These calculated values have been blurred a little, so none is exact.

The energy with respect to the main interfacial site when replacing arsenic in the first atomic layer of In0.25Ga0.75As obtained with approximate DFT (r2SCAN) for the In0.25Ga0.75As/GaAs(001) heterostructure with an interfacial As atom replaced by Te (1.56×10¹⁴ per cm²) is -0.01 eV.
Here the valence band offset ΔEv (positive if lower in the top layer) for 1L-HfSeS/1L-ZrSSe (remark: this method failed a lab check: barrier for holes) is given by approximate r²SCAN+rVV10 with HSE06 band edges as -0.16 eV.
Checked the approximate DFT (r2SCAN) lowest energy found at a separation of 4.52 Å relative to the nearest-neighbor pair (charge state +2) for S_Si-Sn_Si in Si-I and got about 0.3 eV.
Approximate r²SCAN+rVV10 with HSE06 band edges | the tin (100)/yttrium oxyfluoride (0001) contact (remark: this method failed a lab check: a barrier's change between two metals on one substrate) | hole barrier height | about 3.45 eV
With the approximate DFT (r2SCAN) functional, the maximum saddle-point energy of jumps in which the solute moves for migration of the Cu_Ta–Vac_Ta pair in bcc Ta works out to 1.51 eV.
The lowest energy found at a separation of 4.21 Å relative to the nearest-neighbor pair (charge state 0) obtained with approximate DFT (r2SCAN) for Ga on Mg's site next to Na on Mg's site in MgO (Fm-3m) is about -0.1 eV.
Here the pairing energy for (Cl_O-Zn_Al)^+ formed from Cl_O^+ + Zn_Al^0 (isolated defects minus complex) for Cl_O-Zn_Al in α-Al2O3 is given by approximate hybrid DFT (HSE06) as 0.9 eV.
For a system consisting of the β-Ga2O3/β-(AlxIn1−x)2O3 (x = 0.75) interface, pseudomorphic on β-Ga2O3(010), the approximate dielectric-dependent hybrid + SOC conduction band offset ΔEc (positive if lower in the first layer) is 0.81 eV.
Note on the point defect Vac_Ge in α-Ge: (3-/2-) triple acceptor level below the conduction band with approximate hybrid DFT (HSE06) is about 0.19 eV.
Within the approximate r²SCAN+rVV10 with HSE06 band edges approximation, the valence band offset ΔEv (positive if lower in the substrate) for the Cu2ZnSiTe4 (001)/LaAsTe (101) interface takes the value 0.41 eV.
